Machine-learning estimates, not calculations

Formula, Functional, Remark, W_sep [J/m2]
MgAu(110) (Pm-3m) deposited on GaP(110) (F-43m), ML-r2SCAN+rVV10, this method failed a lab check: work of separation, 1.2
P4/mbm V3B2(100) on P42/mnm RuO2(101), ML-r2SCAN+rVV10, -, 4.7
LaBO3(100) (Pnma) deposited on Ca3VN3(001) (Cmcm), ML-r2SCAN+rVV10, -, 1.3
Pnma Ru2Si(010) on I4/m Nb5Te4(100), ML-r2SCAN+rVV10, -, 1.2
Fd-3m YRh2(111) on F-43m CuCl(110), ML-r2SCAN+rVV10, this method failed a lab check: work of separation, 2.1
Cd2GeAs4(001) (Pnma) deposited on ZrO2(100) (Pca2_1), ML-r2SCAN+rVV10, -, 0.7
Pm-3n Nb3Ge(110) on I-43d Bi4Si3O12(110), ML-r2SCAN+rVV10, this method failed a lab check: work of separation, 2.9
SrTa2O6(100) (Pnma) deposited on LaAlO3(11-20) (R-3c), ML-r2SCAN+rVV10, -, 3.2